Estimated by a model fitted to DFT

{"formula": "NiMnSb(100) on a MgAg(100) substrate", "xc": "estimated r2SCAN+rVV10", "W_sep [J/m^2]": 2.37}
{"formula": "Co2MnSn(111) on a Bi2Te3(0001) substrate", "xc": "estimated r2SCAN+rVV10", "remark": "this method failed a lab check: work of separation", "W_sep [J/m^2]": 1.83}
{"formula": "P63/mmc Zn(0001) on Fm-3m PbTe(111)", "xc": "estimated r2SCAN+rVV10", "remark": "this method failed a lab check: work of separation", "W_sep [J/m^2]": 0.47}
{"formula": "YSe(100) on a PtP2(100) substrate", "xc": "estimated r2SCAN+rVV10", "remark": "this method failed a lab check: work of separation", "W_sep [J/m^2]": 2.49}
{"formula": "Zr2Se(100) on a Pt2Si(100) substrate", "xc": "estimated r2SCAN+rVV10", "W_sep [J/m^2]": 2.25}
{"formula": "MnGa(001) on a Ba2Nb5O9(001) substrate", "xc": "estimated r2SCAN+rVV10", "W_sep [J/m^2]": 1.8}
{"formula": "Au(001) coating on CeO2(111) (fluorite type)", "xc": "estimated r2SCAN+rVV10", "remark": "this method failed a lab check: a work of adhesion's change between two substrates", "W_sep [J/m^2]": 0.82}
{"formula": "PtSe2(0001) on a MgAl2Se4(0001) substrate", "xc": "estimated r2SCAN+rVV10", "remark": "this method failed a lab check: work of separation", "W_sep [J/m^2]": 0.31}